Machine-learning estimates, not calculations

crystal & functional & remark & work of separation [J/m²] \\
\hline
P4/mmm MnPd(110) on Fm-3m SrS(100) & estimated r²SCAN+rVV10 & this method failed a lab check: work of separation & 0.86 \\
hexagonal Co (0001)/CsCl-type NdCd (111) interface & estimated r²SCAN+rVV10 & - & 2.92 \\
hexagonal NbN (10$\bar{1}$0)/NiAs-type RhTe (10$\bar{1}$0) interface & estimated r²SCAN+rVV10 & - & 0.45 \\
orthorhombic CrB (021)/orthorhombic LaRh (010) interface & estimated r²SCAN+rVV10 & - & 3.56 \\
β-Ta$_2$N (0001)/hexagonal Hf (0001) interface & estimated r²SCAN+rVV10 & - & 5.61 \\
cementite-type Cr$_3$C (011)/C49 ZrSi$_2$ (010) interface & estimated r²SCAN+rVV10 & - & 4.62 \\
Fd-3m LiGa(110) on Fm-3m SrTe(100) & estimated r²SCAN+rVV10 & this method failed a lab check: work of separation & 0.47 \\
orthorhombic PtSi (101)/orthorhombic Ti$_3$B$_4$ (001) interface & estimated r²SCAN+rVV10 & - & 3.6 \\
hexagonal Hf (0001)/cubic La (111) interface & estimated r²SCAN+rVV10 & - & 2.58 \\
cubic Mo$_3$Ga (110)/orthorhombic Sc$_2$Te$_3$ (001) interface & estimated r²SCAN+rVV10 & this method failed a lab check: work of separation & 1.88 \\
orthorhombic ScGe$_2$ (021)/orthorhombic Ag$_2$SO$_4$ (011) interface & estimated r²SCAN+rVV10 & this method failed a lab check: work of separation & 1.38 \\
β-Mo$_2$N (100)/orthorhombic CsPbBr$_3$ (010) interface & estimated r²SCAN+rVV10 & this method failed a lab check: work of separation & 0.94 \\
orthorhombic ZrGe$_2$ (010)/fcc Co (111) interface & estimated r²SCAN+rVV10 & - & 3.66 \\
Zr(0001) on TiB(210) (FeB structure) & estimated r²SCAN+rVV10 & this method has passed no lab check, and failed one on pairs that react & 3.82 \\
Fm-3m Cu(100) on Fd-3m Ca2Ta2O7(110) & estimated r²SCAN+rVV10 & this method failed a lab check: work of separation & 0.66 \\
orthorhombic CuTe (001)/trigonal MgBe$_2$N$_2$ (0001) interface & estimated r²SCAN+rVV10 & this method failed a lab check: work of separation & 0.28 \\